Output of a DFT surrogate for real and hypothetical materials (not calculations)

With ML-HSE06 on a learned potential's paths, we obtain for diffusion of interstitial Mg in Mg$_{4}$Se$_{3}$S [P-43m] (ion charge: 2, path: the easiest) an activation energy for migration of 1.0 eV.
Calculations on Y vacancy migration in Y$_{3}$ScPb$_{4}$Se$_{2}$O$_{16}$ [P-62m] (ion charge: 3, path: the easiest) with ML-HSE06 on a learned potential's paths yield an activation energy for migration of 2.7 eV.
Calculations on diffusion of interstitial Lu in Lu$_{2}$WO$_{6}$ [P2$_{1}$2$_{1}$2$_{1}$] (ion charge: 3, path: the easiest) with ML-r2SCAN on a learned potential's paths yield an activation energy for migration of 1.0 eV.
Calculations on Ba vacancy migration in Ba$_{4}$ZrO$_{6}$ [R-3c] (ion charge: 2, path: the easiest) with ML-HSE06 on a learned potential's paths yield an activation energy for migration of 1.5 eV.
With ML-HSE06 on a learned potential's paths, we obtain for Se vacancy migration in AlAsSe$_{3}$ [C2/m] (ion charge: -2, path: the easiest) an activation energy for migration of 0.8 eV.
Calculations on Zn vacancy migration in trizinc divanadate (Zn$_{3}$V$_{2}$O$_{8}$) [P4/n] (ion charge: 2, path: the easiest) with ML-HSE06 on a learned potential's paths yield an activation energy for migration of 0.7 eV.
With ML-r2SCAN+rVV10 on a learned potential's paths, we obtain for diffusion of interstitial Al in AlAg$_{16}$Te$_{6}$HSe$_{4}$ [Pca2$_{1}$] (ion charge: 1, path: the easiest) an activation energy for migration of 0.7 eV.
With ML-r2SCAN on a learned potential's paths, we obtain for As vacancy migration in Ca$_{3}$RhAs [Pm-3m] (path: the easiest) an activation energy for migration of 1.9 eV.
Calculations on Ca vacancy migration in Ca$_{4}$V$_{3}$O$_{7}$ [R-3] (ion charge: 3, path: the easiest) with ML-r2SCAN+U on a learned potential's paths yield an activation energy for migration of 1.2 eV.
Calculations on diffusion of interstitial Mg in MgCdSe$_{2}$ [P-4m2] (ion charge: 2, path: the easiest) with ML-HSE06 on a learned potential's paths yield an activation energy for migration of 0.8 eV.
Calculations on diffusion of interstitial Zn in Zn$_{3}$BeS$_{4}$ [I-42m] (ion charge: 2, path: the easiest) with ML-HSE06 on a learned potential's paths yield an activation energy for migration of 0.6 eV.
With ML-HSE06 on a learned potential's paths, we obtain for Sb migration by the vacancy mechanism in Ba3CaSb2O9 [C2/c] (charge: 2, path: the easiest) an activation energy for migration of 2.1 eV.
Calculations on O vacancy migration in tin(II) oxide (SnO) [Pnma] (ion charge: -2, path: the easiest) with ML-HSE06 on a learned potential's paths yield an activation energy for migration of 0.7 eV.
Calculations on diffusion of interstitial Ba in BaTm$_{2}$O$_{4}$ [Pnma] (ion charge: 2, path: the easiest) with ML-HSE06 on a learned potential's paths yield an activation energy for migration of 1.1 eV.
With ML-r2SCAN+rVV10 on a learned potential's paths, we obtain for diffusion of interstitial Ge in GeSb$_{4}$S$_{7}$ [P-3m1] (ion charge: 2, path: the easiest) an activation energy for migration of 0.8 eV.
With ML-r2SCAN on a learned potential's paths, we obtain for Pd migration by the vacancy mechanism in Pd2Rh [I4/mcm] (path: the easiest) an activation energy for migration of 0.9 eV.
With ML-r2SCAN on a learned potential's paths, we obtain for Pt vacancy migration in CaYPt$_{2}$ [Amm2] (path: the easiest) an activation energy for migration of 1.2 eV.
Calculations on O vacancy migration in dibarium stannate (Ba$_{2}$SnO$_{4}$) [Cmce] (ion charge: -2, path: the easiest) with ML-HSE06 on a learned potential's paths yield an activation energy for migration of 0.5 eV.
With ML-r2SCAN+rVV10 on a learned potential's paths, we obtain for diffusion of interstitial In in In$_{4}$Te$_{3}$Se [Pmn2$_{1}$] (ion charge: 2, path: the easiest) an activation energy for migration of 0.4 eV.
Calculations on O vacancy migration in bismuth sesquioxide (Bi$_{2}$O$_{3}$) [P-3m1] (ion charge: -2, path: the easiest) with ML-r2SCAN+rVV10 on a learned potential's paths yield an activation energy for migration of 0.6 eV.
Calculations on O migration by the interstitial mechanism in RbB3O5 [C2/c] (path: the easiest) with ML-r2SCAN on a learned potential's paths yield an activation energy for migration of 0.8 eV.
With ML-r2SCAN on a learned potential's paths, we obtain for O vacancy migration in Mn$_{2}$Be$_{6}$Co$_{9}$Pd$_{3}$O$_{5}$ [Ima2] (path: the easiest) an activation energy for migration of 2.1 eV.
With ML-r2SCAN on a learned potential's paths, we obtain for Ca vacancy migration in CaNi$_{2}$Sb$_{2}$ [I4/mmm] (path: the easiest) an activation energy for migration of 2.1 eV.
Calculations on Ca vacancy migration in CaGeAs$_{2}$ [I-42d] (ion charge: 2, path: the easiest) with ML-r2SCAN+rVV10 on a learned potential's paths yield an activation energy for migration of 0.6 eV.